These calculated values have been blurred a little, so none is exact

HfO2 [Pca21], La on Hf's site next to Zr on Hf's site
functional: approximate HSE06
remark: the host may rearrange around La_Hf–Zr_Hf(+2); the host may rearrange around La_Hf(+2)
binding energy (attraction positive) for La_Hf(+2) + Zr_Hf(0) → La_Hf–Zr_Hf(+2): -0.35 eV